Estimates from a network trained on simulations for known or invented materials

We ran ML-r2SCAN+rVV10 on amorphous Se68Si12Te11Ge9 (remark: a learned potential made the glass) and found that its average bond length is 2.379 angstrom.